Approximate values: calculated results with some random noise added.

The approximate HSE06 hybrid DFT E_b (neutral pair from neutral constituents, energy released on pairing) for a S–N defect pair (S_{C}–N_{i}) in 4H-silicon carbide (remark: N_i can rearrange into a lower defect) is about 0.79 eV.
As for a F–N defect pair (F_{O}–N_{O}) in tetragonal germania, the E_b (neutral pair from neutral constituents, energy released on pairing) with approximate HSE06 hybrid DFT comes out at about 2.50 eV.
Approximate HSE06 hybrid DFT predicts the E_b (neutral pair from neutral constituents, energy released on pairing) for an Al–Al defect pair (Al_{Sc}–Al_{Sc}) in cubic scandia (Ia-3, cubic) to be about -0.03 eV.
The approximate HSE06 hybrid DFT prediction for the E_b (neutral pair from neutral constituents, energy released on pairing) of Cl on Se's site next to In on Zn's site in zinc-blende ZnSe (F-43m) is about 1.26 eV.
In the case of a Mg–Sc defect pair (Mg_{Al}–Sc_{Al}) in wurtzite aluminum nitride (P63mc, hexagonal), the E_b (neutral pair from neutral constituents, energy released on pairing) from approximate HSE06 hybrid DFT is -0.26 eV.
As for N on P's site next to interstitial H in zinc-blende GaP (F-43m), the E_b (neutral pair from neutral constituents, energy released on pairing) with approximate HSE06 hybrid DFT comes out at about 0.83 eV.
This section concerns a Hf–H defect pair (Hf_{Al}–H_{i}) in theta-aluminum oxide, whose E_b (neutral pair from neutral constituents, energy released on pairing) in approximate HSE06 hybrid DFT is 3.7 eV.
Modelling a Cd–Mg defect pair (Cd_{Ga}–Mg_{Ga}) in zinc-blende gallium(III) phosphide with approximate HSE06 hybrid DFT, one finds that the E_b (neutral pair from neutral constituents, energy released on pairing) is 0.25 eV.
According to approximate HSE06 hybrid DFT, the E_b (neutral pair from neutral constituents, energy released on pairing) for Ba on Hf's site next to N on O's site in monoclinic HfO2 (P21/c) (remark: Ba_Hf–N_O(0) has rearranged away from the named sites; the host may rearrange around Ba_Hf–N_O(0); the host may rearrange around Ba_Hf(0)) equals about 2.79 eV.
Method: approximate HSE06 hybrid DFT; property: E_b (neutral pair from neutral constituents, energy released on pairing); structure: a B–S defect pair (B_{Ga}–S_{As}) in ZB gallium(III) arsenide; value: about 0.29 eV.
Our approximate HSE06 hybrid DFT estimate of the E_b (neutral pair from neutral constituents, energy released on pairing) for F on S's site next to F on S's site in 2H-MoS2 (P63/mmc) is 0.11 eV.
Here the E_b (neutral pair from neutral constituents, energy released on pairing) for a Ca–Sn defect pair (Ca_{Ga}–Sn_{Ga}) in beta-gallium(III) oxide (C2/m, monoclinic) is given by approximate HSE06 hybrid DFT as about 3.74 eV.
In approximate HSE06 hybrid DFT, the E_b (neutral pair from neutral constituents, energy released on pairing) associated with a vacancy–H defect pair (V_{As}–H_{i}) in zinc-blende aluminum arsenide (F-43m, cubic) is about 2.48 eV.
Estimated E_b (neutral pair from neutral constituents, energy released on pairing) for Ga on Sb's site next to interstitial H in zinc-blende GaSb (F-43m) (remark: Ga_Sb(0) may not be converged) (approximate HSE06 hybrid DFT): about 1.96 eV.
